# Properties predicted by machine learning for possibly hypothetical materials (not calculations)

When glassy Se-Te-As-Si (29 at.% Te, 18 at.% As and 12 at.% Si, balance Se) is calculated with ML-HSE06 (remark: a learned potential made the glass), the predicted bandgap without tail states is 1.91 eV.